Estimates, from a fitted model

# ML-estimated highest Γ-point phonon frequency [cm⁻¹]; ML-estimated linear thermal expansion coefficient [10⁻⁶/K]; ML-estimated average atomic volume [Å^3]
CsICl4 = 322, 46.9, 33.9
SrTeH2O4 = 1995, 19.2, 13.36
AlF6K2Rb (Fm-3m, #225) = 592, 25.5, 16.21
K0.98Li0.02FH4O2 = 3150, 29.5, 10.76
Ba3Sn2IrO9 = 722, 9.6, 14.14
Ca2Pr2O5 = 585, 11.9, 15.13
K2HfGa2S6 = 431, 16.9, 24.9
NiP3RbS9 = 623, 19.6, 23.9